Rough figures, taken from calculations and perturbed at random.

Here the (−1/−2) thermodynamic transition level above the valence band edge for Zr_Si in beta-silicon nitride (remark: some electrons of Zr_Si(-2) may be the host's own) is given by approximate PBE0 as 5.09 eV.
System: the Mg_C-V_C associate in carbon (Fd-3m, no. 227); functional: approximate HSE06; binding energy of the complex for neutral pair from neutral constituents (energy cost of separating the pair): 8.7 eV.
Approximate HSE06 puts the binding energy of the complex for neutral pair from neutral constituents (energy cost of separating the pair) for the Y_Ge-Y_Ge associate in alpha-quartz germanium dioxide (P3_121, no. 152) (remark: Y_Ge can rearrange into a lower defect) at 2.91 eV.
The predicted n-type Schottky barrier height for the cubic Mo3Ga (100)/SiO2 (001) [I-42d] interface (remark: this method failed a lab check: a barrier's change between two metals on one substrate), using approximate r²SCAN+rVV10 with HSE06 band edges, is 3.01 eV.
When the Hf_In-Mo_In associate in bixbyite indium oxide (Ia-3, no. 206) is treated with approximate HSE06, the binding energy of the complex for neutral pair from neutral constituents (energy cost of separating the pair) is about -0.43 eV.
Estimated (+4/+3) thermodynamic transition level above the valence band edge for the C_O-F_O associate in alpha-alumina (R-3c, no. 167) (remark: C_O–F_O(+4) may not be converged) (approximate HSE06): about 1.7 eV.
In approximate HSE06, the partition energy E_part (in Al0.25Ga0.75As − in GaAs) associated with the hydrogen interstitial at the interface between Al0.25Ga0.75As and the GaAs(001) substrate (incorporated dose: 1.56x10^14 at/cm2) is about 0.1 eV.
Estimated (0/−3) thermodynamic transition level below the conduction band edge for Mg on Al's site next to a vacancy of La in rhombohedral LaAlO3 (R-3c) (remark: the host may rearrange around Mg_Al–v_La(0)) (approximate HSE06): about 4.50 eV.
The approximate HSE06 result for the binding energy of the complex for neutral pair from neutral constituents (energy cost of separating the pair) of the P_Si-P_Si associate in diamond cubic silicon (Fd-3m, no. 227) is about 0.0 eV.
In the approximate r2SCAN description of the Si0.5Ge0.5/Si(110) heterojunction with C on an interfacial Ge or Si site (incorporated dose: 0.6x10^14 at/cm2) (remark: the alloy is an ordered stand-in), the segregation energy from bulk Si0.5Ge0.5 is about -0.16 eV.
Approximate HSE06 + spin-orbit coupling segregation energy E_seg from the bulk for Se replacing Si in atomic plane 1 of the interface between amorphous Ti0.50Si0.50 and Si (site 4, coordinated to 3 Ti and 2 Si, wide sample 4): -2.6 eV.
Property: Ec(GeS) - Ec(BAs); system: orthorhombic GeS (100)/cubic BAs (110); approximate r²SCAN+rVV10 with HSE06 band edges value: about -0.3 eV.
